{"compound": "WGe2 on GaAs(110)", "method": "ML-r2SCAN", "interfacial energy σ [J/m2]": 1.26}
{"compound": "InP3 deposited on Ge (100)", "method": "ML-r2SCAN", "interfacial energy σ [J/m2]": 0.70}
{"compound": "IrSi deposited on Ga2AsSb (110)", "method": "ML-r2SCAN", "interfacial energy σ [J/m2]": 1.05}
{"compound": "K deposited on BP (110)", "method": "ML-r2SCAN", "interfacial energy σ [J/m2]": 0.93}
{"compound": "YSb on AlGaAs2(001)", "method": "ML-r2SCAN", "interfacial energy σ [J/m2]": 0.33}
{"compound": "LaPb3 deposited on In2AsP (001)", "method": "ML-r2SCAN", "interfacial energy σ [J/m2]": -0.16}
{"compound": "TiGa3 deposited on ZnTe (110)", "method": "ML-r2SCAN", "interfacial energy σ [J/m2]": 1.10}
{"compound": "Pd2B deposited on H-terminated diamond (110)", "method": "ML-r2SCAN", "interfacial energy σ [J/m2]": 0.39}
{"compound": "Nb2Se3 deposited on InAlAs2 (110)", "method": "ML-r2SCAN", "interfacial energy σ [J/m2]": 0.74}
{"compound": "AuSn deposited on BP (110)", "method": "ML-r2SCAN", "interfacial energy σ [J/m2]": 1.58}
{"compound": "LaS on InAlAs2(001)", "method": "ML-r2SCAN", "interfacial energy σ [J/m2]": 0.34}
{"compound": "Zr2Si on β-Ga2O3(100)", "method": "ML-r2SCAN", "interfacial energy σ [J/m2]": -2.93}